Surrogate-model predictions for known or invented materials (not first-principles results):

We ran ML-r²SCAN with HSE06's shift on Al-Nb-Zr-O glass (cation ratio Al:Nb:Zr = 84:14:2) (remark: a learned potential made the glass; this method failed a lab check) and found that its estimated Tauc gap is 4.48 eV. When Te-Ge-Se-Ga glass (23 at.% Ge, 16 at.% Se and 5 at.% Ga, balance Te) is calculated with ML-r²SCAN with HSE06's shift (remark: a learned potential made the glass; this method failed a lab check), the estimated Tauc gap is 0.71 eV.